Approximate values from a learned model for real and hypothetical materials.

ML-r2SCAN+rVV10 and r2SCAN predicts that orthorhombic CaLa$_2$Se$_4$ [Imma] has a total IR intensity of 2168 km/mol.
ML-DFT (r2SCAN) gives monoclinic Mg$_2$MoO$_5$ [C2] an average phonon wavenumber of 399 cm⁻¹.